Output of a DFT surrogate (not simulated directly).

According to ML-r²SCAN, Ta7CN8 in Fm-3m has a longitudinal sound speed of 6.56 km/s.
At the ML-r2SCAN+rVV10 level, UZn6PbI12 in R-3 shows a longitudinal sound speed of 2.34 km/s.
At the ML-r²SCAN level, Pd2TiZrMg4 in P4/mmm shows a longitudinal sound speed of 5.12 km/s.
According to ML-r²SCAN, CdS2O5 in C2/c has a longitudinal sound speed of 3.81 km/s.
According to ML-r²SCAN, Co2In3Ti5Sc2Eu in C222 has a longitudinal sound speed of 4.82 km/s.
At the ML-r2SCAN+rVV10 level, Sb4C3 in R-3m shows a longitudinal sound speed of 3.82 km/s.
According to ML-r²SCAN, V3Zr5Se in P63/mcm has a longitudinal sound speed of 4.97 km/s.
According to ML-r2SCAN+rVV10, LaKGeS4 in P21 has a longitudinal sound speed of 3.60 km/s.
At the ML-r²SCAN level, Ca2N3Si5 in C2/c shows a longitudinal sound speed of 8.00 km/s.
According to ML-r²SCAN, NbTaZr6Se8 in F-43m has a longitudinal sound speed of 4.94 km/s.
According to ML-r²SCAN, CdSc6MgY6S8 in P3m1 has a longitudinal sound speed of 5.78 km/s.
At the ML-r²SCAN level, ZrPd5 in Cmmm shows a longitudinal sound speed of 4.93 km/s.
According to ML-r²SCAN, Co3Zr9Hf10Se6S in Amm2 has a longitudinal sound speed of 4.83 km/s.
According to ML-r2SCAN+rVV10, BiPb2Rb2Sb in P3m1 has a longitudinal sound speed of 2.39 km/s.
At the ML-r²SCAN level, Ga2Al3Sc2 in C2/m shows a longitudinal sound speed of 6.46 km/s.
At the ML-r²SCAN level, CoV2Hf in P4/nmm shows a longitudinal sound speed of 4.90 km/s.